The numbers that follow are not calculations or measurements: all are machine-learned estimates of what the specified method would give. Some random noise has been added.

The ML-r2SCAN number for the solute segregation energy (energy with the dopant at its preferred interface site less that with it in the semiconductor) of an extra Mn atom between lattice sites at the interface between Cu and Si(111) (remark: an idealized interface) is -1.62 eV.
With the ML-r2SCAN+rVV10 functional, the relaxed separation work for an overlayer of NiAl(110) on rhombohedral perovskite-type LaAlO3(10-10) with 14.3 atoms/nm² of Al at the buried interface (remark: this method failed a lab check: a work of adhesion's change between two substrates) works out to 1.1 J/m2.
Within ML-r2SCAN+rVV10, the interfacial work of separation (both surfaces relaxed, impurity retained by the one that binds it more strongly) for Ag(001) deposited over F at an areal density of 3.7 nm^-2 on bixbyite-type Sc2O3(110) (remark: this method failed a lab check: a work of adhesion's change between two substrates) comes to 1.31 J/m2.
The interstitial binding energy (relative to the existing neutral cluster and a distant neutral interstitial, positive if bound) that ML-HSE06 assigns to an extra Nb atom between lattice sites attached to a dopant-vacancy complex of composition Be3V in Ge (Fd-3m) is 1.4 eV.
The table lists the ML-r2SCAN interface segregation energy for the Sc_i defect at the interface that Ge(001) forms with ZrSi2 (C49) (remark: an idealized interface) as about -2.14 eV.
The table lists the ML-r2SCAN interfacial dopant segregation energy for a single Na interstitial at the buried interface of Pd (fcc)-covered SiGe(110) (remark: an idealized interface) as -2.4 eV.
